| Crystal | Symmetry | Method | Reflectance R (hν < Eg) |
|---|---|---|---|
| As2Ir4O9 | Pbam | ML-r2SCAN | 0.226 |
| CdGe2P4Zn | I-4 | ML-r2SCAN | 0.283 |